# A fitted model's guesses for known or invented materials (not simulated directly)

monoclinic Hf<sub>2</sub>Nb<sub>6</sub>W<sub>11</sub>Zn (space group C2/m); ML-DFT (r2SCAN); bulk resistivity × electron mean free path: 12 ×10⁻¹⁶ Ω m²
orthorhombic Cu<sub>3</sub>Fe<sub>2</sub>Y<sub>3</sub> (space group Immm); ML-DFT (r2SCAN); bulk resistivity × electron mean free path: 17 ×10⁻¹⁶ Ω m²
Ti4V3Ni5 (space group Amm2); ML-DFT (r2SCAN); bulk resistivity × electron mean free path: 21 ×10⁻¹⁶ Ω m²
cubic CCo<sub>12</sub>Ge<sub>4</sub>U<sub>6</sub> (space group Im-3m); ML-DFT (r2SCAN); bulk resistivity × electron mean free path: 24 ×10⁻¹⁶ Ω m²
rhombohedral Ni<sub>4</sub>Pt<sub>2</sub>S<sub>6</sub>Ta (space group R-3m); ML-r2SCAN+rVV10; bulk resistivity × electron mean free path: 28 ×10⁻¹⁶ Ω m²
hexagonal Ca<sub>5</sub>N<sub>3</sub> (space group P6<sub>3</sub>/mcm); ML-DFT (r2SCAN); bulk resistivity × electron mean free path: 198 ×10⁻¹⁶ Ω m²
Ca5Al5ZnNi5Au2 (space group Fdd2); ML-DFT (r2SCAN); bulk resistivity × electron mean free path: 19 ×10⁻¹⁶ Ω m²
orthorhombic ClFNi<sub>2</sub>Se<sub>2</sub> (space group Pmm2); ML-r2SCAN+rVV10; bulk resistivity × electron mean free path: 32 ×10⁻¹⁶ Ω m²
tetragonal Ge<sub>4</sub>Mn<sub>5</sub>Ni<sub>5</sub> (space group P-4m2); ML-DFT (r2SCAN); bulk resistivity × electron mean free path: 19 ×10⁻¹⁶ Ω m²
InCuBi3Au3 (space group Cmcm); ML-r2SCAN+rVV10; bulk resistivity × electron mean free path: 16 ×10⁻¹⁶ Ω m²
Ba3Ir4Ge4 (space group Cmmm); ML-DFT (r2SCAN); bulk resistivity × electron mean free path: 36 ×10⁻¹⁶ Ω m²
LaPr2Fe10P9Rh5 (space group P63mc); ML-DFT (r2SCAN); bulk resistivity × electron mean free path: 48 ×10⁻¹⁶ Ω m²
orthorhombic AuBa<sub>2</sub>CuMg<sub>4</sub> (space group Amm2); ML-DFT (r2SCAN); bulk resistivity × electron mean free path: 22 ×10⁻¹⁶ Ω m²
rhombohedral Ag<sub>2</sub>Bi<sub>3</sub>Pt<sub>7</sub> (space group R-3m); ML-DFT (r2SCAN); bulk resistivity × electron mean free path: 17 ×10⁻¹⁶ Ω m²
tetragonal AsGe<sub>2</sub>In (space group I-42d); ML-r2SCAN+rVV10; bulk resistivity × electron mean free path: 539 ×10⁻¹⁶ Ω m²
tetragonal Be<sub>3</sub>Pd<sub>2</sub> (space group P-4c2); ML-DFT (r2SCAN); bulk resistivity × electron mean free path: 12 ×10⁻¹⁶ Ω m²
tetragonal Sc<sub>4</sub>Sn<sub>3</sub>Zn (space group P4/m); ML-DFT (r2SCAN); bulk resistivity × electron mean free path: 22 ×10⁻¹⁶ Ω m²
tetragonal AgIn<sub>2</sub>Mg<sub>5</sub>Sn<sub>2</sub> (space group P4/mbm); ML-DFT (r2SCAN); bulk resistivity × electron mean free path: 17 ×10⁻¹⁶ Ω m²
monoclinic N<sub>12</sub>Sc<sub>3</sub>Zr<sub>11</sub> (space group C2/m); ML-DFT (r2SCAN); bulk resistivity × electron mean free path: 16 ×10⁻¹⁶ Ω m²
Mg14SnAs (space group Amm2); ML-DFT (r2SCAN); bulk resistivity × electron mean free path: 17 ×10⁻¹⁶ Ω m²
triclinic LaMg<sub>6</sub>Ti<sub>2</sub> (space group P-1); ML-DFT (r2SCAN); bulk resistivity × electron mean free path: 34 ×10⁻¹⁶ Ω m²
monoclinic Eu<sub>2</sub>O<sub>6</sub>SbSr (space group P2<sub>1</sub>/c); ML-DFT (r2SCAN); bulk resistivity × electron mean free path: 131 ×10⁻¹⁶ Ω m²
SrCu2As (space group R-3m); ML-DFT (r2SCAN); bulk resistivity × electron mean free path: 18 ×10⁻¹⁶ Ω m²
tetragonal Ga<sub>2</sub>GeNi<sub>7</sub> (space group I4/mmm); ML-DFT (r2SCAN); bulk resistivity × electron mean free path: 16 ×10⁻¹⁶ Ω m²
Sr7LaSc4Sn12Ir16 (space group P-6); ML-DFT (r2SCAN); bulk resistivity × electron mean free path: 35 ×10⁻¹⁶ Ω m²
hexagonal B<sub>2</sub>Mn<sub>3</sub>Sc (space group P6/mmm); ML-DFT (r2SCAN); bulk resistivity × electron mean free path: 13 ×10⁻¹⁶ Ω m²
hexagonal GaGdZn (space group P-6m2); ML-DFT (r2SCAN); bulk resistivity × electron mean free path: 16 ×10⁻¹⁶ Ω m²
tetragonal Ge<sub>3</sub>MgPt<sub>4</sub>Sr<sub>2</sub> (space group P-4m2); ML-DFT (r2SCAN); bulk resistivity × electron mean free path: 14 ×10⁻¹⁶ Ω m²
orthorhombic AuSr<sub>2</sub>Zn<sub>2</sub> (space group Amm2); ML-DFT (r2SCAN); bulk resistivity × electron mean free path: 16 ×10⁻¹⁶ Ω m²
tetragonal GaNSrZr<sub>2</sub> (space group P4/mmm); ML-r2SCAN+rVV10; bulk resistivity × electron mean free path: 19 ×10⁻¹⁶ Ω m²
cubic Pt<sub>3</sub>Te<sub>4</sub>Ti (space group P-43m); ML-r2SCAN+rVV10; bulk resistivity × electron mean free path: 22 ×10⁻¹⁶ Ω m²
YInZn (space group P63mc); ML-DFT (r2SCAN); bulk resistivity × electron mean free path: 57 ×10⁻¹⁶ Ω m²